Neural-network predictions for materials that may not exist (not calculations).

crystal & space group & system & functional & remark & transition level above valence band (0/-1) [eV] \\
\hline
Sr2Al2O5 & Ima2 & N on O's site & ML-r2SCAN with HSE06 band edges & further charges may be stable & 1.93 \\
PSF & P2_1/m & F_i & ML-r2SCAN+rVV10 with HSE06 band edges & further charges may be stable & 1.59 \\